- Fm-3m Al(110) on Pnma NdScO3(001): ML-r2SCAN+rVV10 with HSE06 band edges (remark: this method failed a lab check; 4f levels left out) electron barrier 2.28 eV
- RbCl(100) (Fm-3m) covered by ZrB2(10-11) (P6/mmm), fit 2: ML-r2SCAN+rVV10 with HSE06 band edges (remark: this method failed a lab check) electron barrier 1.85 eV
- Rb2ZnCl4(001) (Pnma) covered by Ta3Al2C(100) (P4_132): ML-r2SCAN+rVV10 with HSE06 band edges (remark: this method failed a lab check) electron barrier 1.09 eV
- ThSiO4(100) (I4_1/amd) covered by YGe3(001) (Cmcm): ML-r2SCAN+rVV10 with HSE06 band edges (remark: this method failed a lab check) electron barrier 2.24 eV